Values estimated by a neural network (not simulated directly).

According to ML-r2SCAN, YCo2RuB2 (P312) has a R at λ = 550 nm of 51 %.
At the ML-r2SCAN level, orthorhombic La2 Pd1 Sn1 (Amm2) shows a R at λ = 550 nm of 48 %.
At the ML-r2SCAN level, tetragonal Ba1 La2 N2 (I4/mmm) shows a R at λ = 550 nm of 18 %.
According to ML-r2SCAN, YGaNi (P63/mmc) has a R at λ = 550 nm of 54 %.
At the ML-r2SCAN level, Be15Ag20Pd10Au2O3 (P4/mmm) shows a R at λ = 550 nm of 57 %.
According to ML-r2SCAN, CuAg2IrPd2 (P4/mmm) has a R at λ = 550 nm of 67 %.
At the ML-r2SCAN level, Ta3W13 (Amm2) shows a R at λ = 550 nm of 55 %.
According to ML-r2SCAN, ScPd6Zn6 (Immm) has a R at λ = 550 nm of 60 %.
According to ML-r2SCAN, tetragonal In4 Li1 Sc5 (P4/mmm) has a R at λ = 550 nm of 51 %.
According to ML-r2SCAN, Mg3FePt2In3 (P-62m) has a R at λ = 550 nm of 64 %.
At the ML-r2SCAN level, monoclinic La1 Sc6 Se3 Te2 (C2/m) shows a R at λ = 550 nm of 37 %.
At the ML-r2SCAN level, hexagonal Ag1 Sc1 Sn1 (P63mc) shows a R at λ = 550 nm of 53 %.
At the ML-r2SCAN level, orthorhombic Ir4 Mg3 Sr2 (Cmce) shows a R at λ = 550 nm of 55 %.
At the ML-r2SCAN level, cubic Ir1 Rh1 Ti1 Zn1 (F-43m) shows a R at λ = 550 nm of 49 %.
According to ML-r2SCAN, rhombohedral Ca1 Co1 Ga2 (R3) has a R at λ = 550 nm of 52 %.
At the ML-r2SCAN level, rhombohedral In1 La2 Zn1 (R3m) shows a R at λ = 550 nm of 60 %.